Compound, Symmetry, Theory, Remark, ω_max(Γ) [cm^-1]
Na6Ra2(CO3)4(SeO4), Fd-3, ML-r²SCAN, without LO-TO splitting, 1443